Surrogate-model predictions

Task: estimate the ML-estimated r2SCAN+rVV10 result for ScGe(010) (Cmcm) deposited on Ti2GaN(0001) (P6_3/mmc).
Answer: work of separation (WoS) 3 J m-2